Estimates, from a fitted model

# ML-estimated band gap [eV]
Y2Te0.03S0.97O4: 3.85
GaSb0.99Sn0.01: 0.68
SmBiO3 (Pnma, No. 62): 2.74
LiEu3(ClO2)2: 2.74
K2Mo2Se0.4S1.6O11: 3.05
Be0.98V0.02Cl2 (R-3m, No. 166): 4.81
SnTe0.5S0.5: 0.65
K2In3AgTe0.06Se5.94: 1.71
CsPb1.92C0.08Br5: 3.58
Ca2GeSb4S10: 1.80
NaLaPm2O5: 4.82
Sn4SO3: 1.04
Y2EuO4 (I-43d, No. 220): 2.63
BaCaZnWO6: 3.60
Fe0.2Al0.8Br3 (R-3, No. 148): 2.87
Fe0.99Te0.45Se0.55: 0.61
AsH9TeC3OF4: 3.65
Al2CuTlO4: 2.76
KClO2F2: 6.67
DyCo2O5: 1.04
ErHg3(SeCl3)2: 2.96
Cd0.96Pd0.04Al2Se4 (I-42m, No. 121): 2.84
Sr0.16Ba1.84ReO5: 2.20
La(SbSe2)3: 0.87